{"compound": "Y₀.₅La₀.₅ScO₃/Ca₀.₅Sr₀.₅ZrO₃ heterostructure grown on KTa₀.₅Sb₀.₅O₃(001)", "method": "an ML model of a dielectric-dependent hybrid+SOC", "remark": "this method failed a lab check", "valence-band edge of La₀.₅Y₀.₅ScO₃ above that of Sr₀.₅Ca₀.₅ZrO₃ [eV]": 0.6}
{"compound": "Ba₂Ta₆O₁₇", "space_group": "P2₁, no. 4", "method": "ML-r²SCAN", "m_e* [mₑ]": 1.4}
{"compound": "TbAg₂Al₃", "space_group": "P6/mmm, no. 191", "method": "ML-r²SCAN", "shear modulus [GPa]": 61}
{"compound": "Sr₅Cr₃O₁₂F", "space_group": "P6₃, no. 173", "method": "ML-r²SCAN+U and HSE06", "static k value": 11}